Machine-learning estimates for materials that may not exist:

Within ML-GW (G0W0 from r2SCAN), W2HgSe4 (P-3m1, #164) is found to have an estimated electronic band gap of 1.23 eV.